ML estimates for real and hypothetical materials (not simulated directly):

F replacing O in MgCd$_{7}$O$_{8}$ (space group P3m1) (at the defect's most favorable μ limit) was studied in ML-r2SCAN with HSE06 band edges (remark: further charges may be stable), where its defect formation energy ΔH$_{D}$,q (q = +1, E$_{F}$ = E$_{V}$) equals -1.62 eV.
Within ML-r2SCAN with HSE06 band edges, F replacing O in KTaO$_{3}$ (space group C2/m) (at the defect's most favorable μ limit) (remark: further charges may be stable) is found to have a defect formation energy ΔH$_{D}$,q (q = +1, E$_{F}$ = E$_{V}$) of -3.65 eV.
Tin on the lanthanum site in SnAgLa3S7 (space group No. 173) (defect formation energy minimized over growth conditions) was studied in ML-r2SCAN with HSE06 band edges (remark: further charges may be stable), where its defect formation energy ΔH$_{D}$,q (q = +1, E$_{F}$ = E$_{V}$) equals 0.62 eV.
Within ML-r2SCAN with HSE06 band edges, interstitial Li in Mg15Ni5Se16O4 (space group Immm) (in the growth that favours it most) (remark: further charges may be stable) is found to have a defect formation energy ΔH$_{D}$,q (q = +1, E$_{F}$ = E$_{V}$) of -0.09 eV.
Within ML-r2SCAN with HSE06 band edges, a Co interstitial defect in zinc blende BeTe (at the defect's most favorable μ limit) (remark: further charges may be stable) is found to have a defect formation energy ΔH$_{D}$,q (q = +1, E$_{F}$ = E$_{V}$) of 1.73 eV.
Within ML-r2SCAN with HSE06 band edges, Mo on Nb's site in ScNbO4 (space group C2/c) (in the growth that favours it most) (remark: further charges may be stable) is found to have a defect formation energy ΔH$_{D}$,q (q = +1, E$_{F}$ = E$_{V}$) of -3.56 eV.
Within ML-r2SCAN with HSE06 band edges, Al replacing Be in antifluorite Be$_{2}$C (at the defect's most favorable μ limit) (remark: further charges may be stable) is found to have a defect formation energy ΔH$_{D}$,q (q = +1, E$_{F}$ = E$_{V}$) of 0.84 eV.
Within ML-r2SCAN with HSE06 band edges, a H interstitial defect in K$_{2}$SrP$_{4}$O$_{12}$ (space group I$\bar{4}$) (at the defect's most favorable μ limit) (remark: further charges may be stable) is found to have a defect formation energy ΔH$_{D}$,q (q = +1, E$_{F}$ = E$_{V}$) of -2.49 eV.
Mn replacing Ga in CuZnGaSe$_{3}$ (space group Cm) (at the defect's most favorable μ limit) was studied in ML-r2SCAN with HSE06 band edges (remark: further charges may be stable), where its defect formation energy ΔH$_{D}$,q (q = +1, E$_{F}$ = E$_{V}$) equals 0.74 eV.
Ni on Mg's site in MgZn3S4 (space group P-43m) (in the growth that favours it most) was studied in ML-r2SCAN with HSE06 band edges (remark: further charges may be stable), where its defect formation energy ΔH$_{D}$,q (q = +1, E$_{F}$ = E$_{V}$) equals -0.23 eV.
Within ML-r2SCAN+rVV10 with HSE06 band edges, a vacancy on the S sublattice in GeS (space group Pnma) (at the defect's most favorable μ limit) (remark: further charges may be stable) is found to have a defect formation energy ΔH$_{D}$,q (q = +1, E$_{F}$ = E$_{V}$) of 1.64 eV.
Within ML-r2SCAN with HSE06 band edges, a H interstitial defect in Y$_{3}$CuGeSe$_{7}$ (space group P6$_{3}$) (at the defect's most favorable μ limit) (remark: further charges may be stable) is found to have a defect formation energy ΔH$_{D}$,q (q = +1, E$_{F}$ = E$_{V}$) of 0.90 eV.
F replacing Se in K$_{2}$Se$_{3}$ (space group Cmc2$_{1}$) (at the defect's most favorable μ limit) was studied in ML-r2SCAN+rVV10 with HSE06 band edges (remark: further charges may be stable), where its defect formation energy ΔH$_{D}$,q (q = +1, E$_{F}$ = E$_{V}$) equals 0.61 eV.
Within ML-r2SCAN+rVV10 with HSE06 band edges, Ga replacing Mg in MgHg$_{2}$Se$_{3}$ (space group Imm2) (at the defect's most favorable μ limit) (remark: further charges may be stable) is found to have a defect formation energy ΔH$_{D}$,q (q = +1, E$_{F}$ = E$_{V}$) of -0.96 eV.
The Se self-interstitial in HgZn$_{2}$Se$_{3}$ (space group Cmc2$_{1}$) (at the defect's most favorable μ limit) was studied in ML-r2SCAN+rVV10 with HSE06 band edges (remark: further charges may be stable), where its defect formation energy ΔH$_{D}$,q (q = +1, E$_{F}$ = E$_{V}$) equals 1.48 eV.
Cl replacing O in Lu$_{2}$Mg$_{3}$Sc$_{4}$O$_{12}$ (space group C2) (at the defect's most favorable μ limit) was studied in ML-r2SCAN with HSE06 band edges (remark: further charges may be stable), where its defect formation energy ΔH$_{D}$,q (q = +1, E$_{F}$ = E$_{V}$) equals -2.92 eV.
Within ML-r2SCAN with HSE06 band edges, F replacing S in In$_{6}$S$_{7}$ (space group P2$_{1}$/m) (at the defect's most favorable μ limit) (remark: further charges may be stable) is found to have a defect formation energy ΔH$_{D}$,q (q = +1, E$_{F}$ = E$_{V}$) of 0.16 eV.
A vacancy on the Se sublattice in TlGdSe$_{2}$ (space group Fd$\bar{3}$m) (at the defect's most favorable μ limit) was studied in ML-r2SCAN with HSE06 band edges (remark: further charges may be stable), where its defect formation energy ΔH$_{D}$,q (q = +1, E$_{F}$ = E$_{V}$) equals 1.99 eV.
Within ML-r2SCAN with HSE06 band edges, Se on Cs's site in Cs12Zn3In4Sn12Rh (space group C2/m) (in the growth that favours it most) (remark: further charges may be stable) is found to have a defect formation energy ΔH$_{D}$,q (q = +1, E$_{F}$ = E$_{V}$) of 1.23 eV.
Within ML-r2SCAN with HSE06 band edges, I on O's site in NbO2 (space group P21/c) (in the growth that favours it most) (remark: further charges may be stable) is found to have a defect formation energy ΔH$_{D}$,q (q = +1, E$_{F}$ = E$_{V}$) of 2.85 eV.
Within ML-r2SCAN+rVV10 with HSE06 band edges, the S self-interstitial in GeSiS$_{4}$ (space group P2$_{1}$/c) (at the defect's most favorable μ limit) (remark: further charges may be stable) is found to have a defect formation energy ΔH$_{D}$,q (q = +1, E$_{F}$ = E$_{V}$) of 0.35 eV.
Se on Te's site in BaTe2 (space group C2/c) (in the growth that favours it most) was studied in ML-r2SCAN+rVV10 with HSE06 band edges (remark: further charges may be stable), where its defect formation energy ΔH$_{D}$,q (q = +1, E$_{F}$ = E$_{V}$) equals 0.41 eV.
Within ML-r2SCAN+rVV10 with HSE06 band edges, V on In's site in InSbS3 (space group Pnma) (in the growth that favours it most) (remark: further charges may be stable) is found to have a defect formation energy ΔH$_{D}$,q (q = +1, E$_{F}$ = E$_{V}$) of -0.37 eV.
Within ML-r2SCAN with HSE06 band edges, La replacing Mg in K$_{3}$LiMgP$_{14}$ (space group P1) (at the defect's most favorable μ limit) (remark: further charges may be stable) is found to have a defect formation energy ΔH$_{D}$,q (q = +1, E$_{F}$ = E$_{V}$) of 0.37 eV.